Surrogate-model predictions

* benitoite-type BaTiSi3O9(0001) with a cubic rhodium silicide (111) overlayer: ML-r²SCAN+rVV10 (remark: this method failed a lab check: work of separation) W_sep 1.68 J/m2
* MoSi2-type OsAl2(001) with a cubic TiRu(111) overlayer: ML-r²SCAN+rVV10 (remark: this method failed a lab check: work of separation) W_sep 4.15 J/m2
* lithium(110) on top of Ti-ended Ti2AlN(0001): ML-r²SCAN+rVV10 (remark: this method has passed no lab check, and failed one on pairs that react) W_sep 2.3 J/m2
* trigonal discandium carbide (01-11) with an orthorhombic nickel monosilicide (011) overlayer: ML-r²SCAN+rVV10 W_sep 3.23 J/m2